Estimates from a network trained on simulations for real and hypothetical materials

Crystal	Space group	Theory	Total DOS at the Fermi energy calculated with SOC [per eV per atom]
La₃Ir₃Ag₈	Immm	ML-DFT (r2SCAN)	0.426
Ti₄SnC₂Se	P6̄m2	ML-DFT (r2SCAN)	0.382
NbAl₆Fe₂Co₂Si	P3m1	ML-DFT (r2SCAN)	0.365
HfZrNbGa₄W	Pnma	ML-DFT (r2SCAN)	0.393